Rough figures, taken from calculations and perturbed at random.

Approximate r2SCAN | P replacing Ge or Si at the interface between Ge and the Si(001) substrate (0.84 × 10¹⁴ atoms per square centimeter) | segregation energy (from the interior of Si) | about 0.09 eV
At the approximate r2SCAN level, the segregation energy (from the interior of GaSb) for B incorporated on the Ga sublattice at the InAs-on-GaSb(001) interface (0.66 × 10¹⁴ atoms per square centimeter) is about -0.06 eV.
For the Pt-H pair (Pt(Si)–H(i)) in Si-I, the approximate HSE06 binding energy (positive if they attract) (between neutral defects) is 1.6 eV.
Going by approximate r2SCAN, the transition level above valence band (0/-1) for a Zn-for-Y substitution in cubic Y2O3 (Ia-3, #206) should be about 0.06 eV.
When Si on In's site next to a vacancy of In in zinc-blende InP (F-43m) (remark: Si_In–v_In can rearrange into a lower defect; v_In(0) can rearrange into a lower defect; the host may rearrange around v_In(0); v_In can rearrange into a lower defect) is treated with approximate HSE06, the binding energy (positive if they attract) (between neutral defects) is about 1.10 eV.
Within the approximate r2SCAN approximation, the upper bound on the migration barrier (in all three dimensions) for In migration by the interstitial mechanism in GeO2 (P3121, α-quartz, charge +3) takes the value 2.07 eV.
The table lists the approximate dielectric-dependent hybrid + spin-orbit coupling electron barrier from the first layer into the second for a BiAlO3/YAlO3 heterostructure (substrate: BiAlO3(001)) (remark: this method failed a lab check: barrier for electrons) as 3.4 eV.
Here the binding energy (positive if they attract) (between neutral defects) for the Nb-Zr pair (Nb(Hf)–Zr(Hf)) in monoclinic HfO2 (P2_1/c, #14) is given by approximate HSE06 as about -0.2 eV.
